Machine-learning estimates, not calculations

Calculations on a CuPd(110) coating on Al-terminated LiAlO$_2$(101) with ML-predicted r2SCAN+rVV10 (remark: this method failed a lab check: a work of adhesion's change between two substrates) yield an interface separation energy of 1.41 J m-2.
With ML-predicted r2SCAN+rVV10, we obtain for the SmRh(100)/Po(100) interface a work of separation per unit area of 2.27 J m-2.
With ML-predicted r2SCAN+rVV10, we obtain for the Li$_2$S(110)/TiPtGe(100) interface a work of separation per unit area of 0.93 J m-2.
Calculations on the La$_4$Ti$_3$O$_{12}$(10$\bar{1}$4)/MgGeN$_2$(010) interface with ML-predicted r2SCAN+rVV10 yield a work of separation per unit area of 1.71 J m-2.